Properties predicted by machine learning for possibly hypothetical materials (not first-principles results)

Q: What does ML-r2SCAN give for rhombohedral Ag2Y3Zn7 (space group R-3m, no. 166)?
A: The spectral reflectance R(λ) at 550 nm is 51.1 %.

Q: What does ML-r2SCAN give for monoclinic CuMg2Sr2 (space group C2/c, no. 15)?
A: The spectral reflectance R(λ) at 550 nm is 68.1 %.

Q: What does ML-r2SCAN give for tetragonal AlAu2Cu5 (space group I4/mmm, no. 139)?
A: The spectral reflectance R(λ) at 550 nm is 62.2 %.

Task: estimate the ML-r2SCAN result for monoclinic Ge2LaPdSc (space group C2/m, no. 12).
Answer: spectral reflectance R(λ) at 550 nm 47.0 %